Surrogate-model predictions

When P4/mmm FePt(101) on Fd-3m HfMo2(110) is calculated with ML-r2SCAN+rVV10, the work of separation is 4.08 J/m².

When tetragonal FePt(001) grown on orthorhombic SnS(100) is calculated with ML-r2SCAN+rVV10 (remark: this method failed a lab check: work of separation), the work of separation is 2.38 J/m².